Estimated by a model fitted to DFT

Q: What does estimated HSE06 give for a nearest-neighbor pair of lanthanum substituting for silicon and iron in place of one silicon atom in beta-Si3N4 (remark: shallow levels aren't counted)?
A: The charge transition level (-1/-2) below the conduction band minimum is 3.54 eV.